Compound, Symmetry, System, Method, Result
rhombohedral zirconium iridium boride (ZrIr12B6), R-3m, -, ML-r²SCAN, bulk elastic modulus 298 GPa
PtSi, Pnnm, (013) surface, "ML-BEEF-vdW, on RPBE's structures", adsorption energy ΔE_N calculated with the BEEF-vdW functional 0.08 eV
tetragonal chromium zinc tin antimonide (CrZn7Sn8Sb16), I-4, -, ML-HSEsol, ΔEf -0.04 eV per atom
ZnCr3Ni2Rh3O12, Imma, -, "ML-r2SCAN+U, with HSE06's ε∞", static k value 9.6